A fitted model's guesses

[ML-r²SCAN] monoclinic Ge2 Mg2 O7 (space group C2, No. 5): hole mass = 7.5 m_e
[ML-r²SCAN] monoclinic Ca1 N10 Si7 (space group Pc, No. 7): hole mass = 3.6 m_e
[ML-r2SCAN+rVV10] CdIn4P4Se (space group R3m): hole mass = 0.61 m_e
[ML-r2SCAN+rVV10, averaged at 300 K] monoclinic Be1 I4 In1 K1 (space group P21/m, No. 11): mean hole mass = 1.03 mₑ
[ML-r2SCAN+U] BiCrO3 (space group Pnma): hole mass = 2.05 m_e
[an ML model of a calculation of effective masses (r2SCAN on HSE06's structure, without spin-orbit coupling)] tetragonal Li2 Se4 Sr1 Ti1 (space group I-42m, No. 121): mean hole mass = 0.83 mₑ
[ML-r2SCAN+rVV10] Rb2Ca3Si4Te4O24 (space group Pnma): hole mass = 8.4 m_e
[ML-r2SCAN+rVV10] trigonal Ag3 Br20 Cs8 H3 Tc3 (space group P-31c, No. 163): hole mass = 4.2 m_e
[ML-r²SCAN] RaCa4Te2PdF10 (space group P-1): hole mass = 1.41 m_e
[ML-r2SCAN+U] BaMn(PO4)2 (space group P-3): hole mass = 4.0 m_e
[ML-r²SCAN] trigonal Hf1 O6 Th2 (space group P-3m1, No. 164): hole mass = 1.56 m_e
[ML-r2SCAN+rVV10, averaged at 300 K] rhombohedral Ag3 As2 K2 Rb1 (space group R-3m, No. 166): mean hole mass = 0.81 mₑ
[ML-r2SCAN+rVV10] tetragonal As1 K1 Na2 Se4 (space group I4/mmm, No. 139): hole mass = 1.42 m_e
[ML-r²SCAN] rhombohedral barium hexafluorotitanate (space group R-3m, No. 166): hole mass = 3.18 m_e
[ML-r2SCAN+rVV10] C22H20N2O3 (space group P1): hole mass = 10.9 m_e
[ML-r2SCAN+rVV10] trigonal Ga2 Hf1 S6 Zn1 (space group P-31m, No. 162): hole mass = 1.09 m_e
[ML-r2SCAN+rVV10, without spin-orbit coupling, averaged at 300 K, over all directions] triclinic Ge4 K2 Rb2 S5 Se5 (space group P-1, No. 2): mean hole mass = 3.8 mₑ
[ML-r2SCAN+rVV10] Sn(NO3)4 (space group P21/c): hole mass = 18.0 m_e
[ML-r2SCAN+rVV10] tetragonal Cl5 Fr1 Pb2 (space group I4/mcm, No. 140): hole mass = 3.06 m_e
[ML-r²SCAN] tetragonal Al1 O6 Ta1 Zr1 (space group P42nm, No. 102): hole mass = 1.89 m_e
[ML-r²SCAN] monoclinic Br1 Cu1 O2 Tl1 (space group P21/m, No. 11): hole mass = 2.27 m_e
[ML-r2SCAN+rVV10] monoclinic Br1 O2 Pt1 Tl1 (space group P21/m, No. 11): hole mass = 1.08 m_e
[ML-r2SCAN+rVV10] C22H16P2O (space group P1): hole mass = 10.1 m_e
[ML-r²SCAN] trigonal praseodymium oxyselenide (space group P-3m1, No. 164): hole mass = 0.96 m_e
[ML-r2SCAN+rVV10] Cu2HgBeO5 (space group C2/c): hole mass = 2.85 m_e
[ML-r2SCAN+rVV10] triclinic C16H12BrNO3 (space group P-1, No. 2): hole mass = 8.8 m_e
[ML-r2SCAN+U] monoclinic Fe7 Mg21 O35 V3 (space group P21, No. 4): hole mass = 25.6 m_e
[ML-r2SCAN+rVV10] orthorhombic H9C11BrN4O4 (space group Cmc21, No. 36): hole mass = 6.8 m_e
[ML-r2SCAN+rVV10] monoclinic Cl8 Na1 Sn2 Y1 (space group P2/m, No. 10): hole mass = 1.21 m_e
[ML-HSE06 with spin-orbit coupling where it matters, averaged at 300 K, over all directions] orthorhombic B1 Ga1 N2 (space group C2221, No. 20): mean hole mass in HSE06 = 1.00 mₑ
[ML-r²SCAN] cubic In2 O12 Si3 Sr3 (space group Ia-3d, No. 230): hole mass = 7.7 m_e
[ML-r2SCAN+rVV10] tetragonal O4 Sn1 Ta1 (space group I-42m, No. 121): hole mass = 1.95 m_e